Formula & Symmetry & Functional & Unscreened plasma frequency [eV] \\
\hline
Mo$_{2}$Fe$_{5}$Ga$_{5}$TiHf & P4/mmm & ML-r2SCAN meta-GGA & 2.49 \\